Estimates, from a fitted model

For each compound: ML-estimated static dielectric constant; ML-estimated band gap [eV]; ML-estimated average volume per atom [Å³]; ML-estimated modulus of rigidity [GPa]
SCl6 is 4.46 3.35 26.9 4.12
Yb4Y3AsO13 is 16.6 3.76 13.00 70
K2Na2Nd10O17 is 22.0 4.81 15.69 50.1
Cs3F7Zn2 is 8.2 7.40 18.67 15.6
DyZrVO6 is 17.4 3.16 12.70 58
Cs4Ru2Br10O is 8.4 0.95 34.4 5.6
NdAg2S7Ga3 is 12.4 2.49 21.5 24.4
Ba2In0.3Ga0.7NbLa0.036S6.054 is 21.6 1.66 24.6 24.0
AlFe5Te6S3 is 23.2 0.23 20.6 37.2
Rb2Ho2Mo2WO13 is 10.9 3.44 15.86 26.3
RbDy2Br7 is 7.4 4.84 34.4 7.3
Ba1.92Pr0.04Ce0.038Gd0.002MgGe2O7 is 8.8 5.14 16.23 36.9
InTiTaO6 is 36.9 3.53 11.54 92
B0.98C0.02N is 6.4 5.97 7.68 206
LaTa3Zn3O12 is 26.2 4.12 12.24 59
CaMg2P2 (space group P-3m1) is 13.2 2.14 21.7 43.1
Gd3Ti3Nb3MoO21 is 31.0 3.22 12.31 57
Ba2ZnSi2Pt3O13 is 10.2 2.45 13.27 44.0
BaTiSiO5 is 31.1 3.47 13.19 60
AlGaSe3 is 9.7 2.65 24.8 21.7
Ba3NiAsPO9 is 11.7 3.94 14.18 44.1
BaHf(CeO3)3 is 24.6 3.30 14.53 72
SrHf0.01Zr0.99Si3O9 is 8.0 6.59 13.55 56
Mn2Co2O7 is 15.0 1.04 9.67 83